Surrogate-model predictions

| crystal | method | remark | work of separation [J/m²] |
|---|---|---|---|
| Al(001) on NaF(001) (rock salt structure) | surrogate r2SCAN+rVV10 | this method failed a lab check: a work of adhesion's change between two substrates | 0.28 |
| hexagonal TaGe2 (0001) on orthorhombic NbB (001) | surrogate r2SCAN+rVV10 | - | 3.93 |
| cubic V3Sb (100) on cubic V3Ge (100) | surrogate r2SCAN+rVV10 | - | 4.75 |
| cubic HfB12 (111) on cubic PrHg (111) | surrogate r2SCAN+rVV10 | - | 3.46 |
| hexagonal ScB2 (11-20) on hexagonal C (0001) | surrogate r2SCAN+rVV10 | - | 0.73 |
| hexagonal YB2 (11-20) on orthorhombic ZrSi2 (021) | surrogate r2SCAN+rVV10 | - | 2.25 |
| rhombohedral Y2C (10-14) on hexagonal Tb (10-11) | surrogate r2SCAN+rVV10 | - | 1.8 |
| cubic HfW2 (110) on cubic V3Ge (110) | surrogate r2SCAN+rVV10 | - | 5.92 |
| P213 RhSi(110) on I41/amd YSi2(001) | surrogate r2SCAN+rVV10 | - | 2.34 |
| orthorhombic Sr2Si (100) on cubic Sc2O3 (100) | surrogate r2SCAN+rVV10 | - | 1.8 |
| hexagonal Mg (0001) on orthorhombic Li2PdO2 (001) | surrogate r2SCAN+rVV10 | this method failed a lab check: work of separation | 0.91 |
| orthorhombic W2C (111) on hexagonal Os (0001) | surrogate r2SCAN+rVV10 | - | 5.06 |